Machine-learning estimates, not calculations

When hexagonal ZrTe (11$\bar{2}$0) grown on trigonal SiTe$_{2}$ (0001) is calculated with ML-r2SCAN+rVV10, the W$_{sep}$ is 1.55 J/m2. When Fm-3m LaMg3(110) on Ama2 Sr2SnS4(100) is calculated with ML-r2SCAN+rVV10 (remark: this method failed a lab check: work of separation), the W$_{sep}$ is 1.64 J/m2. When TiSi$_{2}$ (010) [Fddd] grown on cubic NbIr$_{3}$ (111) is calculated with ML-r2SCAN+rVV10, the W$_{sep}$ is 4.5 J/m2. We ran ML-r2SCAN+rVV10 on monoclinic NbAs$_{2}$ (001) grown on cubic Ag$_{2}$MoO$_{4}$ (110) (remark: this method failed a lab check: work of separation) and found that its W$_{sep}$ is 2.45 J/m2.